- Li<sub>6</sub>In<sub>2</sub>O<sub>7</sub> (C2/c): ML-r2SCAN+rVV10 E 140 GPa
- Ta<sub>4</sub>LaSiB<sub>2</sub> (I4/mcm): ML-r2SCAN meta-GGA E 264 GPa
- Ti<sub>6</sub>MnRh<sub>5</sub> (Immm): ML-r2SCAN meta-GGA E 163 GPa
- Sr<sub>2</sub>CoTa<sub>2</sub>O<sub>8</sub> (Pmmm): ML-r2SCAN+U E 185 GPa
- BeSi<sub>2</sub>O<sub>5</sub> (Pnma): ML-r2SCAN meta-GGA E 113 GPa
- InAgSn (F-43m): ML-r2SCAN meta-GGA E 36.9 GPa
- Na4CuAgSb2 (Pmma): ML-r2SCAN+rVV10 E 41.8 GPa
- Ga<sub>2</sub>CuTiO<sub>6</sub> (P2<sub>1</sub>/c): ML-DFT (PBEsol) E 185 GPa
- Ti<sub>8</sub>In<sub>2</sub>PtN (Imm2): ML-r2SCAN meta-GGA E 159 GPa
- Li<sub>2</sub>Nb<sub>5</sub>Co<sub>3</sub>Ir<sub>3</sub>Ga<sub>2</sub>Sn<sub>3</sub> (C2): ML-r2SCAN meta-GGA E 228 GPa
- SrAs<sub>2</sub> (P-3m1): ML-r2SCAN+D4 E 62 GPa
- Tl<sub>2</sub>Ni<sub>5</sub>As<sub>3</sub>O<sub>15</sub> (Pnma): ML-r2SCAN+rVV10 E 133 GPa
- KTaRu3O10 (I-4, tetragonal): ML-r2SCAN meta-GGA E 148 GPa
- RuIrO<sub>5</sub> (Cmcm): ML-r2SCAN+rVV10 E 243 GPa
- CaHf<sub>4</sub>Po<sub>11</sub>Te<sub>6</sub> (P4<sub>2</sub>/mmc): ML-r2SCAN meta-GGA E 45.6 GPa
- MnFe<sub>4</sub>Co<sub>3</sub>Si<sub>6</sub> (Amm2): ML-r2SCAN meta-GGA E 288 GPa